Surrogate-model predictions

At the ML-HSE06 level, an interstitial Mn atom immediately neighbouring one Sr atom in place of a host Si atom in 3C-SiC (F-43m) shows a binding energy (attraction positive) for Sr_Si(0) + Mn_i(+2) → Sr_Si–Mn_i(+2) of 1.99 eV.